Surrogate-model predictions

{"compound": "HfZrO4", "space_group": "Pc", "system": "Ca on Hf's site next to Sr on Hf's site, an ordered alloy", "method": "ML-estimated HSE06", "neutral complex dissociation energy [eV]": 0.83}
{"compound": "InGaZnO4", "space_group": "P2/m", "system": "Be_In substitution paired with interstitial Cr, an ordered alloy", "method": "ML-estimated HSE06", "binding energy (positive if they attract) (Be_In(-1) + Cr_i(+2) → Be_In–Cr_i(+1)) [eV]": 1.96}
{"compound": "4H-SiC", "system": "F_C-C_i complex", "method": "estimated HSE06", "complex binding energy for total charge +1 [eV]": 4.32}
{"compound": "bulk 2H-WS2", "system": "complex of beryllium at a tungsten site and carbon replacing a sulfur atom", "method": "surrogate HSE06", "energy released by the reaction Be_W(-2) + C_S(-1) → Be_W–C_S(-3) [eV]": -0.63}
{"compound": "monoclinic ZrO2", "system": "Y on Zr's site next to interstitial O", "method": "ML-HSE06", "binding energy (positive if they attract) (Y_Zr(0) + O_i(+2) → Y_Zr–O_i(+2)) [eV]": 0.77}
{"compound": "wurtzite GaN", "space_group": "P63mc", "system": "Lu on Ga's site next to interstitial Ga", "method": "estimated HSE06", "association energy for Lu_Ga(0) + Ga_i(+3) → Lu_Ga–Ga_i(+3) [eV]": 1.01}
{"compound": "zinc-blende InP", "space_group": "F-43m", "system": "complex of an I atom occupying a P site and S at a P site", "method": "ML-HSE06", "fixed-charge binding energy for I_P(0) + S_P(+1) → I_P–S_P(+1) [eV]": 0.03}
{"compound": "β-Ga2O3", "system": "Be atom at an interstitial site beside Cl at an O site", "method": "estimated HSE06", "binding energy (positive if they attract) (Cl_O(+1) + Be_i(0) → Cl_O–Be_i(+1)) [eV]": 0.05}
{"compound": "hexagonal La2O3", "system": "Ge_La-N_O pair", "method": "ML-estimated HSE06", "binding energy for Ge_La(+1) + N_O(+5) → Ge_La–N_O(+6) [eV]": 0.94}
{"compound": "diamond cubic Si", "space_group": "Fd-3m", "system": "nearest-neighbor pair of a Co interstitial and a Se_Si substitution", "method": "ML-HSE06", "E_B (neutral) [eV]": 0.63}
{"compound": "monoclinic HfO2", "space_group": "P21/c", "system": "nearest-neighbor pair of an yttrium atom occupying a hafnium site and substitutional boron on the hafnium sublattice", "method": "ML-HSE06", "charge-neutral pair binding energy [eV]": 1.6}
{"compound": "rhombohedral LaAlO3", "system": "V_La defect next to one O atom in place of a host La atom", "method": "surrogate HSE06", "complex binding energy for total charge -2 [eV]": 0.91}
{"compound": "SiGe, ordered as zinc blende (the real alloy is random)", "system": "F_i-Mn_i complex", "method": "ML-HSE06", "binding energy (positive if they attract) (F_i(-1) + Mn_i(+1) → F_i–Mn_i(0)) [eV]": 0.78}
{"compound": "zinc-blende GaP", "system": "missing P atom beside Mo on the Ga site", "method": "surrogate HSE06", "energy released by the reaction Mo_Ga(+1) + v_P(-1) → Mo_Ga–v_P(0) [eV]": 1.67}
{"compound": "diamond-cubic Ge", "space_group": "Fd-3m", "system": "Cr interstitial immediately neighbouring one K atom in an interstitial position", "method": "ML-estimated HSE06", "pair binding energy (Cr_i(0) + K_i(+1) → Cr_i–K_i(+1)) [eV]": 0.37}
{"compound": "α-Al2O3", "system": "Ge on Al's site next to Sc on Al's site", "method": "surrogate HSE06", "binding energy (Fermi level at the valence band's top) [eV]": -0.1}
{"compound": "ZnTe", "space_group": "F-43m", "system": "extra Na atom between lattice sites next to the Nb_Zn substitutional defect", "method": "ML-predicted HSE06", "binding energy (positive if they attract) (between neutral defects) [eV]": 0.99}
{"compound": "bixbyite In2O3", "system": "Na_In-Te_O pair", "method": "ML-HSE06", "equilibrium binding energy at the host's own trapped hole's level [eV]": 3.75}
{"compound": "cubic Sc2O3", "space_group": "Ia-3", "system": "interstitial manganese beside aluminum substituting for scandium", "method": "surrogate HSE06", "fixed-charge binding energy (q = +3) [eV]": 0.82}
{"compound": "zinc-blende BAs", "system": "single Fe atom replacing B directly beside the Cl_As substitutional defect", "method": "estimated HSE06", "binding energy, neutral complex from neutral partners [eV]": 2.79}
{"compound": "wurtzite AlN", "space_group": "P63mc", "system": "Fe on Al's site next to interstitial Mn", "method": "ML-HSE06", "binding energy (positive if they attract) (Fe_Al(-1) + Mn_i(0) → Fe_Al–Mn_i(-1)) [eV]": 0.85}
{"compound": "BN", "space_group": "F-43m", "system": "first-neighbour pair formed by the Sn_B substitutional defect and Si at a site normally held by B", "method": "ML-HSE06", "E_B (neutral) [eV]": 1.62}
{"compound": "MgO", "space_group": "Fm-3m", "system": "Cl on O's site next to Na on Mg's site", "method": "ML-HSE06", "binding energy (positive if they attract) (Cl_O(+1) + Na_Mg(-1) → Cl_O–Na_Mg(0)) [eV]": 0.65}
{"compound": "diamond (C)", "system": "Cu on C's site next to interstitial H", "method": "estimated HSE06", "binding energy (positive if they attract) (Cu_C(-1) + H_i(0) → Cu_C–H_i(-1)) [eV]": 3.22}
{"compound": "beta-Si3N4", "system": "single Sn atom replacing Si and an interstitial Si atom side by side", "method": "ML-estimated HSE06", "complex binding energy for total charge 0 [eV]": 2.06}
{"compound": "wurtzite ZnO", "system": "complex of substitutional Cu on the Zn sublattice and a Cu interstitial", "method": "surrogate HSE06", "binding energy of the neutral pair [eV]": 1.12}
{"compound": "CuAu-I ordered InGaAs2", "space_group": "P-4m2", "system": "Zn occupying one In site next to one H atom in an interstitial position, an ordered alloy", "method": "ML-HSE06", "neutral complex dissociation energy [eV]": 1.32}
{"compound": "rutile SnO2", "system": "substitutional Si on the Sn site paired with Cl substituting for O at nearest-neighbour distance", "method": "ML-estimated HSE06", "energy gain upon Cl_O(+1) + Si_Sn(+1) → Cl_O–Si_Sn(+2) [eV]": 0.31}
{"compound": "cuprite (Cu2O)", "system": "I atom occupying an O site beside F replacing an O atom", "method": "ML-estimated HSE06", "energy released by the reaction F_O(-1) + I_O(-1) → F_O–I_O(-2) [eV]": 0.11}
{"compound": "hafnon, HfSiO4", "system": "Al on Hf's site next to interstitial H", "method": "ML-HSE06", "stabilization energy of the pair in Al_Hf(0) + H_i(+1) → Al_Hf–H_i(+1) [eV]": 0.44}
{"compound": "α-quartz SiO2", "system": "Cu atom at an interstitial site beside As substituting for Si", "method": "ML-estimated HSE06", "equilibrium binding energy at mid-gap [eV]": 1.2}
{"compound": "2H-WSe2", "system": "Al on W's site next to interstitial Be", "method": "estimated HSE06", "binding energy at E_F = the conduction band's bottom [eV]": 1.71}